AgMg(110)/IrSi(010)
functional: ML-r²SCAN+rVV10
remark: this method failed a lab check
Young's contact angle: 0 °

Ca(001) on ReO3(110) (rhenium trioxide structure)
functional: ML-r²SCAN+rVV10
remark: this method failed a lab check
Young's contact angle: 0 °